Estimated by a model fitted to DFT

With ML-r2SCAN+rVV10, we obtain for Pm-3m TmAu(110) on R-3m MoB2(10-14) a work of separation of 2.83 J/m².
Calculations on NiB(111) grown on WC(10-10) with ML-r2SCAN+rVV10 yield a work of separation of 3.61 J/m².
Calculations on P3121 IrGe4(0001) on P63/mmc Ru(0001) with ML-r2SCAN+rVV10 yield a work of separation of 3.65 J/m².
With ML-r2SCAN+rVV10, we obtain for Ba2ZrO4(001) grown on ZnSe(110) a work of separation of 0.46 J/m².